Approximate values: calculated results with some random noise added.

Question: For the Ti (11-20)–monolayer SnO interface (remark: the sheet didn't stay whole), what is the unrelaxed work of separation in approximate r²SCAN+rVV10? Answer: 2.5 J/m².
For reference, the approximate r²SCAN+rVV10 unrelaxed work of separation for the V (100)–monolayer WSe2 interface (remark: the sheet didn't stay whole) is 1.5 J/m².
For the Ir (100)–monolayer phosphorene interface (remark: the sheet didn't stay whole), we find the approximate r²SCAN+rVV10 unrelaxed work of separation to be about 6.08 J/m².
Approximate r²SCAN+rVV10 | the Sb (01-12)–monolayer PtS2 interface | unrelaxed work of separation | 0.32 J/m²
The approximate r²SCAN data give the unrelaxed work of separation for In3Ru on an amorphous ZrO2 substrate (remark: a learned potential made the glass) as 0.5 J/m².
Approximate r²SCAN unrelaxed work of separation for Zr3Co on amorphous SiO2 (remark: a learned potential made the glass): 2.52 J/m².
For the VN (100)–monolayer WSi2N4 interface, we find the approximate r²SCAN+rVV10 unrelaxed work of separation to be about 0.5 J/m².
The entry for monolayer ZrS2 on ZrSiSe records the approximate r²SCAN+rVV10 unrelaxed work of separation as 0.25 J/m².
According to approximate r²SCAN, the unrelaxed work of separation for W3Au on an amorphous HfO2 substrate (remark: a learned potential made the glass) equals 1.50 J/m².
Approximate r²SCAN+rVV10 predicts the unrelaxed work of separation for the IrTe2–monolayer Bi2Te3 interface to be 0.30 J/m².
[approximate r²SCAN] The unrelaxed work of separation for crystalline MoNbC2 on an amorphous ZrO2 substrate, with 4.5 interfacial O atoms per nm² (remark: a learned potential made the glass) is 3.14 J/m².
Method: approximate r²SCAN; property: unrelaxed work of separation; structure: Ca3Y on amorphous ZrO2 (remark: a learned potential made the glass); value: about 4.4 J/m².
In the case of Ir3Sb on an amorphous SiO2 substrate (remark: a learned potential made the glass), the unrelaxed work of separation from approximate r²SCAN is 0.97 J/m².
Property: unrelaxed work of separation; system: the Ti (10-10)–monolayer PdS2 interface (remark: the sheet didn't stay whole); approximate r²SCAN+rVV10 value: about 7.92 J/m².
